Properties predicted by machine learning for materials that may not exist (not simulated directly)

tetragonal Bi2O2Se(112) on trigonal BaSb2O6(10-12) | ML-r2SCAN+rVV10 | interface dipole: -0.65 eV
body-centered tetragonal In(101) on orthorhombic YAlO3(001) | ML-r2SCAN+rVV10 | interface dipole: 0.32 eV
Fm-3m CaF2(110) on Fm-3m PbTe(100) | ML-r2SCAN+rVV10 | interface dipole: -0.88 eV
P63/mmc La(0001) on P4/nmm PrSF(001) | ML-r2SCAN+rVV10 | interface dipole: -1.04 eV
rhombohedral InSe(0001) on cubic PbSe(100) | ML-r2SCAN+rVV10 | interface dipole: 0.11 eV
Fm-3m YN(100) on Pm-3m BaSnO3(100), fit 2 | ML-r2SCAN+rVV10 | interface dipole: -0.96 eV
triclinic CaGe2O5(010) on orthorhombic PtO2(110) | ML-r2SCAN+rVV10 | interface dipole: -1.33 eV
cubic Fe(100) on rhombohedral LaAlO3(0001) | ML-r2SCAN+rVV10 | interface dipole: 0.87 eV
Pn-3m Ag2O(110) on F-43m InSb(110) | ML-r2SCAN+rVV10 | interface dipole: 0.04 eV
cubic GeTe(100) on cubic GeTe(110) | ML-r2SCAN+rVV10 | interface dipole: -0.12 eV
scheelite-type CaZnF4(001) on monoclinic MgMoO4(110) | ML-r2SCAN+rVV10 | interface dipole: 0.47 eV
cubic Si(110) on vacancy-ordered double perovskite Cs2ZrCl6(110) | ML-r2SCAN+rVV10 | interface dipole: 0.89 eV
trigonal MgAl2C2(0001) on hexagonal AlN(10-10) | ML-r2SCAN+rVV10 | interface dipole: -0.37 eV
spinel ZnCr2O4(100) on rhombohedral MgTiO3(0001) | ML-r2SCAN+rVV10 | interface dipole: 1.47 eV
orthorhombic Y3TaO7(010) on pyrochlore La2Sn2O7(100) | ML-r2SCAN+rVV10 | interface dipole: 0.93 eV
orthorhombic CaNb2O4(100) on RbPO3(10-14) [R-3c], fit 2 | ML-r2SCAN+rVV10 | interface dipole: 1.35 eV
tetragonal Pb2ZrTiO6(110) [perovskite (100)] on cubic SrZrO3(100), fit 3 | ML-r2SCAN+rVV10 | interface dipole: 0.84 eV
wurtzite-stannite Cu2ZnSiS4(110) on hexagonal CdS(11-20) | ML-r2SCAN+rVV10 | interface dipole: -0.09 eV
hexagonal MoTe2(0001) on tetragonal BiOF(001) | ML-r2SCAN+rVV10 | interface dipole: -0.07 eV
tetragonal ZnGa2Te4(100) on tetragonal AgAuF4(100) | ML-r2SCAN+rVV10 | interface dipole: -1.05 eV
fcc Au(110) on monoclinic Cu2GeSe3(010) | ML-r2SCAN+rVV10 | interface dipole: 0.16 eV
tetragonal CuAu(101) on cubic RbAu(110) | ML-r2SCAN+rVV10 | interface dipole: 2.42 eV
Fm-3m SrO(100) on P-62m CaP(10-10) | ML-r2SCAN+rVV10 | interface dipole: -1.72 eV
cubic FeSi(100) on tetragonal Ba2CaWO6(001) | ML-r2SCAN+rVV10 | interface dipole: 1.97 eV
Fm-3m AgCl(100) on P4/nmm SnO(001) | ML-r2SCAN+rVV10 | interface dipole: 1.03 eV
cubic RbBr(100) on delafossite CuCrO2(11-20) | ML-r2SCAN+rVV10 | interface dipole: -1.05 eV
rhombohedral NiS(11-20) on hexagonal ZnS(0001)A [4H polytype] | ML-r2SCAN+rVV10 | interface dipole: 0.10 eV
orthorhombic InGaN2(100) [wurtzite (11-20)] on cubic PbSe(100) | ML-r2SCAN+rVV10 | interface dipole: 0.25 eV
tetragonal BaSrTi2O6(110) [perovskite (100)] on tetragonal BiOF(001) | ML-r2SCAN+rVV10 | interface dipole: 0.81 eV
Fm-3m CaO(100) on P-1 HfZrO4(110) [baddeleyite (110)] | ML-r2SCAN+rVV10 | interface dipole: -1.74 eV
cubic Rb2Te(110) on cubic C(111) | ML-r2SCAN+rVV10 | interface dipole: -3.02 eV
R-3m TlBiS2(10-14) on F-43m GaAs(110) | ML-r2SCAN+rVV10 | interface dipole: -0.78 eV